Calculated results with some random noise added

The (Ti_Hf + Mg_Hf) complex in ordered Hf0.5Zr0.5O2 in Pc (ordered arrangement of the alloy atoms) was studied in approximate HSE, where its pairing energy (> 0 is attractive) for Fermi level in the middle of the gap equals 0.14 eV. Within approximate HSE, vacancy-assisted diffusion of substitutional Si on Al sites in alumina in C2/m (θ-phase, 2- charge state) is found to have an E_m along [0 1 0] of 3.56 eV. The (Te_As + Si_In) complex in CuAu-type In0.5Ga0.5As (ordered arrangement of the alloy atoms) was studied in approximate HSE, where its pairing energy (> 0 is attractive) for neutral pair from neutral constituents equals -0.15 eV. The (O_i + Sn_Si) complex in α-quartz silica was studied in approximate HSE (remark: the host may rearrange around Sn_Si–O_i(-1)), where its pairing energy (> 0 is attractive) for Sn_Si^× + O_i′ ⇌ (Sn_Si-O_i)′ equals 0.41 eV. Within approximate r²SCAN, vanadium migration by the interstitial mechanism in SiC in F-43m (3C, charge +2, unpaired electrons: 3) (remark: If the spin changes on the way, to 1 unpaired electrons, the barrier in r2SCAN could be as low as 2.49 eV; If the spin changes on the way, to 1 unpaired electrons, the barrier in HSE06 could be as low as 2.58 eV) is found to have a migration energy (E_m) for three-dimensional transport of 2.69 eV. The (Mg_Hf + Al_Hf) complex in monoclinic hafnium oxide in P2_1/c was studied in approximate HSE (remark: the host may rearrange around Al_Hf–Mg_Hf(0); the host may rearrange around Al_Hf–Mg_Hf(-1)), where its (-1/0) defect level below the bottom of the conduction band equals 4.72 eV. Vacancy-assisted diffusion of substitutional Be on La sites in lanthanum oxide in P-3m1 (hexagonal, 4- charge state) was studied in approximate HSE (remark: The guest and the vacancy have formal charges of one sign, so they may repel, and be kept together only by the definition), where its migration energy in the (0 0 1) plane equals 0.91 eV. Within approximate r²SCAN, As migration by the interstitial mechanism in LiTaO3 in R3c (rhombohedral, charge +5) (remark: The lowest form's or the saddle's largest moves, in the smaller cell and then in HSE06, add up to over 0.8 Å, so HSE06's value is less sure) is found to have a migration energy (E_m) for three-dimensional transport of 2.97 eV. The (O_i + H_i) complex in bixbyite indium oxide was studied in approximate HSE, where its pairing energy (> 0 is attractive) for H_i^• + O_i^× ⇌ (H_i-O_i)^• equals -0.26 eV. Within approximate HSE, Al on Ti's site next to Mg on Ti's site in tetragonal SrTiO3 in I4/mcm (remark: sensitive to the host's soft mode; the perfect host can distort, which the reference lacks) is found to have a pairing energy (> 0 is attractive) for Al_Ti′ + Mg_Ti′′ ⇌ (Al_Ti-Mg_Ti)′′′ of -0.03 eV. Within approximate r²SCAN, C_i diffusion in aluminum arsenide (neutral charge state, unpaired electrons: 2) (remark: The search reached its limit of time before it had tried every likely hop, so a lower path is likelier than usual; If the spin changes on the way, to 0 unpaired electrons, the barrier in r2SCAN could be as low as 0.93 eV; If the spin changes on the way, to 0 unpaired electrons, the barrier in HSE06 could be as low as 0.80 eV) is found to have a migration energy (E_m) for three-dimensional transport of 1.69 eV. Within approximate HSE, the (v_O + v_Ge) complex in quartz-type germanium dioxide (remark: the host may rearrange around v_Ge–v_O(-4); v_Ge–v_O(-4) may not be converged; v_Ge–v_O can rearrange into a lower defect; v_Ge(-4) may not be converged; v_Ge can rearrange into a lower defect) is found to have a pairing energy (> 0 is attractive) for Fermi level at the conduction band minimum of 1.51 eV. The (Fe_Ga + C_N) complex in gallium nitride was studied in approximate HSE, where its pairing energy (> 0 is attractive) for neutral pair from neutral constituents equals 1.12 eV. The (N_O + Ga_Mg) complex in magnesium oxide was studied in approximate HSE, where its pairing energy (> 0 is attractive) for Ga_Mg^• + N_O^• ⇌ (Ga_Mg-N_O)^•• equals -0.31 eV. The (Al_Sn + Al_Sn) complex in rutile tin dioxide in P4_2/mnm was studied in approximate HSE, where its (0/+1) defect level above the top of the valence band equals 0.23 eV. The (Al_Sc + Al_Sc) complex in cubic scandium oxide was studied in approximate HSE, where its pairing energy (> 0 is attractive) for Al_Sc^× + Al_Sc^• ⇌ (Al_Sc-Al_Sc)^• equals 0.76 eV. Zn_i diffusion in carbon in Fd-3m (diamond-cubic, neutral charge state) was studied in approximate r²SCAN (remark: At the lowest form the closed shell isn't the lowest electronic state; In r2SCAN, at the lowest form, the triplet lies only -0.04 eV from the closed shell before it relaxes, and no path was calculated in it), where its E_m along [1 0 -1] equals 1.94 eV. A vacancy of Ca next to interstitial H in CaF2 in Fm-3m was studied in approximate HSE, where its pairing energy (> 0 is attractive) for v_Ca′′ + H_i^• ⇌ (v_Ca-H_i)′ equals 2.4 eV. The (C_Si + Al_Si) complex in β-silicon nitride in P6_3/m was studied in approximate HSE, where its pairing energy (> 0 is attractive) for Al_Si′ + C_Si′′ ⇌ (Al_Si-C_Si)′′′ equals -0.57 eV. K_i diffusion in silicon (1+ charge state) was studied in approximate r²SCAN, where its migration energy (E_m) for three-dimensional transport equals 1.41 eV. Within approximate HSE, the (Li_Ga + Ca_Ga) complex in beta-gallium oxide is found to have a (-3/-2) defect level below the bottom of the conduction band of 1.43 eV. Within approximate HSE, a vacancy of Hf next to a vacancy of O in HfSiO4 in I41/amd is found to have a pairing energy (> 0 is attractive) for neutral pair from neutral constituents of 6.04 eV. The (Sc_Al + Ge_Al) complex in aluminum nitride was studied in approximate HSE, where its pairing energy (> 0 is attractive) for Ge_Al′ + Sc_Al^× ⇌ (Ge_Al-Sc_Al)′ equals 0.35 eV. Hf_i diffusion in yttrium oxyfluoride in R-3m (rhombohedral, 4+ charge state) was studied in approximate r²SCAN (remark: r2SCAN's barrier changed by +0.34 eV from the smaller supercell to the larger, so it may not be converged in the cell's size; In r2SCAN the search met a form with two or more host atoms on other elements' sites, 3.1 eV under the path's top; The lowest form's or the saddle's largest moves, in the smaller cell and then in HSE06, add up to over 0.8 Å, so HSE06's value is less sure), where its migration energy in the (0 0 1) plane equals 3.85 eV.